Crystal, Method, Remark, Dielectric constant κ (static)
a-Ta0.45Zr0.34Ti0.21O2.225, ML-r2SCAN, a learned potential made the glass, 21.9
a-As0.36Te0.37Se0.27, ML-r2SCAN, a learned potential made the glass, 19.3
amorphous Al55In26Zn19 oxide, ML-r2SCAN, a learned potential made the glass, 11.0
a-In0.08Ge0.15Si0.06Te0.71, ML-r2SCAN, a learned potential made the glass, 24.1
amorphous Al53Nb41Hf6 oxide, ML-r2SCAN, a learned potential made the glass, 14.4
a-Zn0.03Ge0.33Se0.64, ML-r2SCAN, a learned potential made the glass, 9.3
"amorphous silicon zirconium oxynitride (Zr/(Si+Zr) = 0.06, N/(N+O) = 0.72)", ML-r2SCAN, a learned potential made the glass, 8.2
a-B0.41Y0.28W0.19Nb0.12O1.905, ML-r2SCAN, a learned potential made the glass, 10.9
"amorphous aluminum silicon oxynitride (Si/(Al+Si) = 0.18, N/(N+O) = 0.32)", ML-r2SCAN, a learned potential made the glass, 8.8
a-Hf0.48Si0.08N0.3F0.14 (1.718 g/cc), ML-r2SCAN, a learned potential made the glass, 17.5
a-Al0.43Si0.32B0.18Zr0.07O1.695, ML-r2SCAN, a learned potential made the glass, 6.19
a-Al0.95B0.05O1.5, ML-r2SCAN, a learned potential made the glass, 8.3